Neural-network predictions for real and hypothetical materials:

Task: estimate the ML-r²SCAN+rVV10 result for Be3Se2Cl2 in I213.
Answer: zero point energy 57.3 meV/atom

Task: estimate the ML-r2SCAN result for monoclinic CN2Rb2 in C2/m, #12.
Answer: zero point energy 72.1 meV/atom

Q: What does ML-r2SCAN give for Ca3IrO5 in P3m1?
A: The zero point energy is 59.1 meV/atom.

Q: What does ML-r²SCAN+rVV10 give for rhombohedral GeSnTe2 in R3m, #160?
A: The zero point energy is 17.9 meV/atom.

Task: estimate the ML-r²SCAN+rVV10 result for orthorhombic Al5Sb3Te3 in P2221, #17.
Answer: zero point energy 34.6 meV/atom

Task: estimate the ML-r²SCAN+U result for rhombohedral CoIn2O6Si in R3, #146.
Answer: zero point energy 72.2 meV/atom

Q: What does ML-r2SCAN give for monoclinic Cs2Li2NpTe4 in C2/m, #12?
A: The zero point energy is 22.8 meV/atom.

Task: estimate the ML-r2SCAN result for monoclinic AlNbO4 in C2/m, #12.
Answer: zero point energy 81 meV/atom

Task: estimate the ML-r²SCAN+U result for orthorhombic CoF6KRb2 in Immm, #71.
Answer: zero point energy 37.6 meV/atom

Task: estimate the ML-r²SCAN+rVV10 result for tetragonal HgIn2Se2Te5 in I-42m, #121.
Answer: zero point energy 19.0 meV/atom

Q: What does ML-r2SCAN give for Bi3(LaO3)S3 in P-1?
A: The zero point energy is 37.7 meV/atom.

Q: What does ML-r2SCAN give for monoclinic MgNa2O8SrV2 in C2/c, #15?
A: The zero point energy is 67.1 meV/atom.

Task: estimate the ML-r2SCAN result for cubic La6Mg4Pd13 in Im-3m, #229.
Answer: zero point energy 22.5 meV/atom

Task: estimate the ML-r2SCAN result for monoclinic AgO8S2Zn in C2/m, #12.
Answer: zero point energy 87 meV/atom

Q: What does ML-r²SCAN+rVV10 give for rhombohedral Cd4Te5Zn in R3m, #160?
A: The zero point energy is 19.5 meV/atom.

Q: What does ML-r²SCAN+rVV10 give for orthorhombic GaPb2SbSe5 in Cmc21, #36?
A: The zero point energy is 21.0 meV/atom.

Q: What does ML-r²SCAN+U give for Ra2Dy4Ti2Mn2O13 in P1?
A: The zero point energy is 53.5 meV/atom.

Q: What does ML-r²SCAN+rVV10 give for triclinic BeCl11Cs5Pd in P-1, #2?
A: The zero point energy is 28.4 meV/atom.

Task: estimate the ML-r2SCAN result for NaSn(CO3)(PO4) in P21/m.
Answer: zero point energy 96 meV/atom

Q: What does ML-r²SCAN+rVV10 give for monoclinic Ba2In2O2S3 in C2/m, #12?
A: The zero point energy is 37.6 meV/atom.

Task: estimate the ML-r2SCAN result for tetragonal GaNaNi2O4 in I-42m, #121.
Answer: zero point energy 64.3 meV/atom

Q: What does ML-r2SCAN give for tetragonal AsBeLaO in P4/nmm, #129?
A: The zero point energy is 51.1 meV/atom.

Q: What does ML-r²SCAN+U give for trigonal F6Mg2Sr in P-31m, #162?
A: The zero point energy is 53.2 meV/atom.

Q: What does ML-r²SCAN+rVV10 give for orthorhombic Br5ISr3 in Cmmm, #65?
A: The zero point energy is 17.9 meV/atom.